{"compound": "In(101) on ilmenite-type MgTiO₃(101̄4)", "method": "ML-r²SCAN+rVV10", "remark": "this method failed a lab check", "ideal work of separation (W_sep) [J/m²]": 0.51}
{"compound": "crystalline PtW on a-HfO₂", "method": "ML-DFT (r2SCAN)", "remark": "a learned potential made the glass; this method failed a lab check", "effective gate work function φm,eff [eV]": 4.50}
{"compound": "C₁₁H₈O₃", "space_group": "P1̄, No. 2", "method": "ML-r²SCAN+U", "average linear thermal expansion coefficient at 300 K [ppm/K]": 19.4}
{"compound": "Cu(SeCN)₂", "space_group": "P1̄, No. 2", "system": "(101)-oriented surface, from the bulk band edges", "method": "ML-r²SCAN+rVV10", "ionisation energy [eV]": 6.12}
{"compound": "Sr₅Ru₁₉P₁₂", "space_group": "P6̄2m, No. 189", "method": "ML-DFT (r2SCAN)", "modulus of elasticity in shear [GPa]": 79}
{"compound": "amorphous Sb48Se35S17", "method": "ML-r²SCAN+rVV10", "remark": "a learned potential made the glass", "mass density (ρ) [g/cc]": 5.07}
{"compound": "Pb₂YSbO₆", "space_group": "C2/c, No. 15", "system": "Tl replacing Pb (TlPb)", "method": "ML-r²SCAN+rVV10 with HSE06 band edges", "remark": "further charges may be stable", "acceptor level (-/0) above Ev [eV]": 0.98}
{"compound": "Cr", "space_group": "Im-3m", "system": "dilute Al solute", "method": "ML-DFT (r2SCAN)", "solution energy referenced to the solute's elemental chemical potential [eV]": -0.40}
{"compound": "Ce₂Ga₄CoB₂Ir₄", "space_group": "P1, No. 1", "method": "ML-DFT (r2SCAN)", "plasma energy [eV]": 1.86}
{"compound": "Li₄Pd₃Ga", "space_group": "R3m, No. 160", "system": "(0001)-oriented surface", "method": "ML-DFT (r2SCAN)", "specific surface energy [J/m²]": 0.78}
{"compound": "Re₃Lu on a-ZrO₂", "method": "ML-DFT (r2SCAN)", "remark": "a learned potential made the glass; this method failed a lab check", "effective gate work function φm,eff [eV]": 3.66}
{"compound": "Cu₂Ta₄O₁₁", "space_group": "Ama2, No. 40", "system": "N replacing O (NO)", "method": "ML-hybrid DFT (HSE06)", "remark": "further charges may be stable", "acceptor level (-/0) above Ev [eV]": 0.50}
{"compound": "glassy As₁₁Te₆₀Se₂₉", "method": "an ML model of a learned potential", "mass density (ρ) [g/cc]": 5.31}
{"compound": "Tl(0001) on ZnTiO3(10−14) (ilmenite structure)", "method": "ML-r²SCAN+rVV10 with HSE06 band edges", "n-type Schottky barrier [eV]": 0.88}
{"compound": "Hf₂Zr₃Rh₂", "space_group": "C2/m, No. 12", "system": "(021)-oriented surface", "method": "ML-DFT (r2SCAN)", "vacuum work function [eV]": 3.60}
{"compound": "glassy As₃₃Sb₁₅Te₅₂", "method": "ML-r²SCAN+rVV10", "remark": "a learned potential made the glass", "formation energy per atom [eV per atom]": 0.09}
{"compound": "zeta-Ti₄N₃", "method": "ML-DFT-PBEsol", "bulk resistivity at room temperature [μΩ-cm]": 35.6}
{"compound": "ScIn₃N₄", "space_group": "Cm, No. 8", "system": "one indium and one scandium atom with their lattice sites swapped, charge: 0", "method": "ML-DFT (r2SCAN)", "E_f (close antisite pair) [eV]": -0.42}
{"compound": "ScIr6Sn", "space_group": "Fm-3m", "method": "ML-DFT (r2SCAN)", "enthalpy of formation [eV per atom]": -0.36}
{"compound": "SrYCu₄", "space_group": "Immm, No. 71", "system": "(011)-oriented surface", "method": "ML-DFT (r2SCAN)", "specific surface energy [J/m²]": 0.93}
{"compound": "glassy 70.9SiO₂·19Al₂O₃·7.6Ta₂O₅·2.5SrO", "method": "an ML model of a learned potential", "mass density (ρ) [g/cc]": 3.00}
{"compound": "Cd₃Ga₃SbZr₂O₁₄", "space_group": "P321, No. 150", "system": "vacant Sb site (VSb)", "method": "ML-r²SCAN with HSE06 band edges", "remark": "further charges may be stable", "donor level (0/+) above Ev [eV]": 1.43}
{"compound": "I-42d ZnSnP2(110) on P4/mmm SrNb4O6(001)", "method": "ML-r²SCAN+rVV10", "remark": "this method failed a lab check", "separation work [J/m²]": 1.04}
{"compound": "Sn₂TaNb(PO₄)₆", "space_group": "R3, No. 146", "system": "(011̄5)-oriented surface, from the bulk band edges", "method": "ML-hybrid DFT (HSE06)", "ionisation energy [eV]": 10.02}
{"compound": "NbNiRh", "space_group": "P3̄m1, No. 164", "system": "(101̄2)-oriented surface", "method": "ML-DFT (r2SCAN)", "specific surface energy [J/m²]": 2.17}
{"compound": "YAlSe₃", "space_group": "Pm, No. 6", "method": "ML-r²SCAN and r²SCAN+rVV10", "high-frequency dielectric constant ε∞": 5.60}
{"compound": "ZrTiMoRe", "space_group": "F4̄3m, No. 216", "method": "ML-DFT (r2SCAN)", "incompressibility [GPa]": 193}
{"compound": "Ca₃Ge₂P₄", "space_group": "P2₁/c, No. 14", "system": "Rh replacing P (RhP)", "method": "ML-DD-RSH-CAM", "remark": "further charges may be stable", "donor level (0/+) above Ev [eV]": 0.41}
{"compound": "SrCuRhS₃", "space_group": "P3̄1m, No. 162", "system": "(101̄1)-oriented surface, from the bulk band edges", "method": "ML-r²SCAN+rVV10", "ionisation energy [eV]": 4.66}
{"compound": "Tl₂SrBe₂F₈", "space_group": "I4̄2m, No. 121", "method": "ML-hybrid DFT (HSE06)", "estimated band-gap energy [eV]": 5.97}
{"compound": "RbSc(SeO₄)₂", "space_group": "C2/m, No. 12", "method": "ML-DFT (r2SCAN)", "effective mass of holes [m_e]": 4.6}
{"compound": "Zn₂Si₂HgAs₆", "space_group": "Imm2, No. 44", "method": "ML-DFT (r2SCAN)", "static dielectric constant": 15.8}